Compound, Symmetry, System, Theory, Remark, Result
"a-ZrO2–crystalline TaWN2 interface, interfacial oxygen 7 nm⁻²", -, -, ML-r²SCAN, a learned potential made the glass, work of adhesion W_ad for rigid separation 4.35 J/m²
ZnSiSbAs, "R3m, No. 160", -, ML-r2SCAN+rVV10, -, bulk modulus B_0 66 GPa
La8CoSn4Pd3, "Cc, No. 9", -, ML-r²SCAN, -, plasma energy ħω_p 1.28 eV
Ca3Ga2N4, "C2/c, No. 15", evaluated at temperature T = 300 K, ML-r2SCAN+rVV10, -, lattice thermal conductivity κ_l in the absence of isotopic disorder 5.3 W/(m·K)
(21-31) Sc6AgCa2 surface, "R-3m, No. 166", -, ML-r²SCAN, -, E_surf 0.96 J/m²
La8Pt3In9, "C2/m, No. 12", -, ML-r²SCAN, -, formation energy per atom -0.83 eV per atom
tetragonal K2PdCl4 (001) with a cubic VN (100) overlayer, -, -, ML-r2SCAN+rVV10, this method failed a lab check, work of separation (WoS) 0.27 J/m²
KRhS2, "P2_1/m, No. 11", -, ML-r²SCAN, -, r2SCAN high-frequency relative permittivity 8.4
Ca23ZnZr4O32, "Amm2, No. 38", -, ML-r²SCAN, -, m_h* 5.0 m₀
Sc3Ge2, "Pmma, No. 51", -, ML-r²SCAN, -, shear modulus 57 GPa
amorphous Sn0.69Ge0.18Ga0.13O1.935, -, -, ML-r²SCAN, a learned potential made the glass, static relative permittivity ε_r 13.4
CaPbSb, P4/nmm, (100) surface, ML-r2SCAN+rVV10, -, E_vac − E_F 3.86 eV